These calculated values have been blurred a little, so none is exact

approximate HSE gives Ga on Al's site next to Si on Al's site in θ-Al2O3 (C2/m) a pair binding energy (positive if bound) for Ga_Al[0] + Si_Al[+] -> (Ga_Al-Si_Al)[+] of 0.07 eV. approximate HSE gives indium replacing hafnium paired with carbon replacing oxygen (In_Hf–C_O) in monoclinic hafnium dioxide (remark: the host may rearrange around C_O–In_Hf(+2)) a charge-state transition level (0/2+) referenced to the VBM of 3.58 eV. approximate HSE predicts that manganese diffusing interstitially in orthorhombic Si2N2O (disilicon dinitride oxide) (Cmc2_1) (orthorhombic, q=0, unpaired electrons: 3) (remark: In HSE06 the form with 5 unpaired electrons is 0.12 eV lower, and its own barrier is 0.47 eV) has a migration barrier Em in the [0 0 1] direction of 1 eV. approximate HSE predicts that phosphorus diffusing interstitially in cubic SiC (carborundum) (F-43m) (3C, q=+1, unpaired electrons: 2) (remark: If the spin changes on the way, to 0 unpaired electrons, the barrier in HSE06 could be as low as 2.20 eV) has an energy barrier for three-dimensional migration of 2.69 eV. approximate HSE gives a molybdenum-site vacancy paired with titanium replacing molybdenum (V_Mo–Ti_Mo) in molybdenite (molybdenum(IV) sulfide) (P6_3/mmc) a pair binding energy (positive if bound) for neutral pair from neutral constituents of 0.99 eV. approximate HSE predicts that calcium replacing gallium paired with beryllium replacing gallium (Ca_Ga–Be_Ga) in β-gallia (C2/m) has a pair binding energy (positive if bound) for Be_Ga[0] + Ca_Ga[0] -> (Be_Ga-Ca_Ga)[0] of 0.84 eV. approximate HSE predicts that nitrogen replacing arsenic paired with copper replacing gallium (N_As–Cu_Ga) in zinc-blende gallium(III) arsenide has a charge-state transition level (−/0) referenced to the VBM of 0.37 eV. approximate HSE predicts that lithium replacing aluminum paired with calcium replacing aluminum (Li_Al–Ca_Al) in wurtzite aluminium nitride (P6_3mc) has a charge-state transition level (3−/2−) referenced to the VBM of 2.57 eV. approximate HSE gives a native oxygen interstitial paired with germanium replacing silicon (O_i–Ge_Si) in alpha-quartz silicon dioxide a charge-state transition level (−/0) referenced to the VBM of 3.67 eV. approximate HSE predicts that an interstitial fluorine atom paired with tin on a lattice site (F_i–Sn_Si) in diamond cubic elemental silicon (Fd-3m) has a pair binding energy (positive if bound) for EF at the CBM of -0.08 eV. approximate HSE predicts that Ge on Si's site next to a vacancy of N in β-Si3N4 (P63/m) has a pair binding energy (positive if bound) for EF at the CBM of 0.5 eV. approximate HSE gives a native oxygen interstitial (O_i) in A-type lanthanum(III) oxide (remark: the host may rearrange around O_i(+2)) a charge-state transition level (0/2+) under the CBM of 4.81 eV. approximate HSE predicts that P on In's site next to Zn on In's site in zinc-blende InP (F-43m) has a pair binding energy (positive if bound) for P_In[0] + Zn_In[−] -> (P_In-Zn_In)[−] of -0.16 eV. approximate HSE gives an interstitial fluorine atom paired with magnesium replacing indium (F_i–Mg_In) in bixbyite indium sesquioxide (Ia-3) (remark: Mg_In–F_i can rearrange into a lower defect) a charge-state transition level (2−/−) referenced to the VBM of 1.84 eV. approximate HSE gives phosphorus replacing nitrogen paired with iron replacing gallium (P_N–Fe_Ga) in hexagonal gallium(III) nitride a pair binding energy (positive if bound) for Fe_Ga[0] + P_N[0] -> (Fe_Ga-P_N)[0] of -0.26 eV. approximate HSE predicts that an oxygen divacancy (V_O–V_O) in monoclinic InGaZnO4 (indium gallium zinc oxide) (P2/m) (atomically ordered alloy) has a pair binding energy (positive if bound) for neutral pair from neutral constituents of 0.66 eV.